Surrogate-model predictions

| crystal | functional | work of separation [J/m²] |
|---|---|---|
| orthorhombic SrGd₂O₄(001)/monoclinic HfO₂(10-1) interface | ML-r2SCAN+rVV10 | 1.46 |
| hexagonal Tm(0001)/hexagonal Nb₂AlC(10-10) interface | ML-r2SCAN+rVV10 | 2.83 |